Learned estimates of DFT results (not first-principles results):

AuAsO4 (space group C2/c, no. 15), point defect N_O
functional: ML-hybrid DFT (HSE06)
remark: further charges may be stable
transition level ε(0/−) measured from the VBM: 2.81 eV

InLiTe2 (space group I-42d, no. 122), point defect V_Li
functional: ML-hybrid DFT (HSE06)
remark: further charges may be stable
transition level ε(0/−) measured from the VBM: 0.29 eV

Ag2AlBSe4 (space group I-4), Dy on Ag's site
functional: ML-hybrid DFT (HSE06)
remark: further charges may be stable; 4f levels left out
transition level ε(0/−) measured from the VBM: 2.30 eV

Bi2Al4O9 (space group Pbam), Fe on Al's site
functional: ML-r²SCAN with HSE06 band edges
remark: further charges may be stable
transition level ε(0/−) measured from the VBM: 3.68 eV

Be3MgTe4 (space group I-42m, no. 121), point defect Cr_Mg
functional: ML-r²SCAN+rVV10 with HSE06 band edges
remark: further charges may be stable
transition level ε(0/−) measured from the VBM: 1.68 eV

Mg2P2O7 (space group C2/m, no. 12), point defect N_O
functional: ML-hybrid DFT (HSE06)
remark: further charges may be stable
transition level ε(0/−) measured from the VBM: 2.23 eV

CuSCN (space group P63mc, no. 186), point defect H_i
functional: ML-hybrid DFT (HSE06)
remark: further charges may be stable
transition level ε(0/−) measured from the VBM: 1.06 eV

Cd2SeS (space group P-4m2), N on Se's site
functional: ML-r²SCAN+rVV10 with HSE06 band edges
remark: further charges may be stable
transition level ε(0/−) measured from the VBM: 0.39 eV

TiCaTeO6 (space group P312, no. 149), point defect Al_Ti
functional: ML-hybrid DFT (HSE06)
remark: further charges may be stable
transition level ε(0/−) measured from the VBM: 1.00 eV

LiBe2AlTe2Se2 (space group P-1), Li vacancy
functional: ML-hybrid DFT (HSE06)
remark: further charges may be stable
transition level ε(0/−) measured from the VBM: 0.39 eV

ScAgO2 (space group R-3m, no. 166), point defect Ag_Sc
functional: ML-r²SCAN with HSE06 band edges
remark: further charges may be stable
transition level ε(0/−) measured from the VBM: 1.36 eV

AgHg2AlS4 (space group I-42m), Ag on Hg's site
functional: ML-hybrid DFT (HSE06)
remark: further charges may be stable
transition level ε(0/−) measured from the VBM: 0.31 eV

LaSbO4 (space group I41/acd), Cr on La's site
functional: ML-r²SCAN+rVV10 with HSE06 band edges
remark: further charges may be stable
transition level ε(0/−) measured from the VBM: 3.38 eV

Al11O15N (space group P1, no. 1), point defect C_N
functional: ML-r²SCAN with HSE06 band edges
remark: further charges may be stable
transition level ε(0/−) measured from the VBM: 3.25 eV

SbAs3Se6 (space group P21/m), F on Se's site
functional: ML-r²SCAN+rVV10 with HSE06 band edges
remark: further charges may be stable
transition level ε(0/−) measured from the VBM: 0.78 eV

hafnon (HfSiO4), point defect Fe_Si
functional: ML-DFT (r2SCAN)
remark: further charges may be stable
transition level ε(0/−) measured from the VBM: 1.78 eV